Calculated results with some random noise added

We ran approximate HSE06 on Cl on C's site next to P on Si's site in 4H-SiC [P63mc] and found that its binding energy (positive if they attract) (between neutral defects) is 1.65 eV.
When Ca substituting for Hf and the W_Hf substitutional defect side by side in baddeleyite-type HfO2 is calculated with approximate HSE06, the binding energy associated with Ca_Hf(-2) + W_Hf(+2) → Ca_Hf–W_Hf(0) is 1.22 eV.
When interstitial F next to interstitial F in wurtzite GaN [P63mc] is calculated with approximate HSE06 (remark: the host may rearrange around F_i–F_i(0); F_i can rearrange into a lower defect), the binding energy, neutral complex from neutral partners is 2.16 eV.
We ran approximate HSE06 on a nearest-neighbor pair of a Zn_Ga substitution and substitutional Mg on the Ga sublattice in β-Ga2O3 [C2/m] (remark: the host may rearrange around Mg_Ga–Zn_Ga(+1)) and found that its binding energy (attraction positive) for Mg_Ga(0) + Zn_Ga(+1) → Mg_Ga–Zn_Ga(+1) is 0.45 eV.
We ran approximate HSE06 on the first-neighbour pair formed by an extra O atom between lattice sites and H at an interstitial site in HfZrO4 [Pc] (an ordered alloy) and found that its defect-pair binding energy for H_i(+1) + O_i(+1) → H_i–O_i(+2) is -0.05 eV.
When the C_Si-Co_i pair in silicon is calculated with approximate HSE06, the defect-pair binding energy for C_Si(0) + Co_i(0) → C_Si–Co_i(0) is 0.61 eV.
We ran approximate HSE06 on the first-neighbour pair formed by one As atom in place of a host Ge atom and the P_Ge substitutional defect in diamond-cubic Ge [Fd-3m] and found that its binding energy (positive if they attract) (Fermi level at the conduction band's bottom) is 0.36 eV.
We ran approximate HSE06 on the Ca_Al-Ge_Al pair in α-Al2O3 (remark: some electrons of Ca_Al–Ge_Al(-3) may be the host's own) and found that its association energy for Ca_Al(-1) + Ge_Al(-2) → Ca_Al–Ge_Al(-3) is -0.16 eV.
When a nearest-neighbor pair of a silicon vacancy and titanium on the hafnium site in hafnon, HfSiO4 is calculated with approximate HSE06 (remark: the host may rearrange around Ti_Hf–v_Si(-5); Ti_Hf–v_Si(-5) may not be converged; Ti_Hf–v_Si can rearrange into a lower defect; v_Si(-4) may not be converged; v_Si can rearrange into a lower defect), the energy gain upon Ti_Hf(-1) + v_Si(-4) → Ti_Hf–v_Si(-5) is -1.12 eV.
When Mg at an In site next to Zr substituting for In in cubic In2O3 is calculated with approximate HSE06, the binding energy when E_F lies at the conduction band's bottom is 0.78 eV.
We ran approximate HSE06 on a nearest-neighbor pair of C at a Si site and As in place of one Si atom in α-quartz SiO2 (remark: the host may rearrange around As_Si–C_Si(-1)) and found that its energy gain upon As_Si(-1) + C_Si(0) → As_Si–C_Si(-1) is 1.41 eV.